Output of a DFT surrogate

ML-r²SCAN gives Co<sub>2</sub>BeSi (Fm-3m) an average interband dielectric loss factor ε″ over the 800–2500 nm band of 16.9.